Machine-learning estimates, not calculations

According to surrogate HSE06, one N atom in place of a host O atom as a nearest neighbour of one K atom in place of a host Hf atom in polar orthorhombic HfO2 [Pca21] (remark: shallow levels aren't counted) has a CBM-referenced depth of ε(+2/+1) of 4.48 eV.